Machine-learning estimates, not calculations

1. hexagonal cobalt (10-11) grown on rhombohedral antimony (01-15): ML-estimated r2SCAN+rVV10 W_sep 2.09 J m-2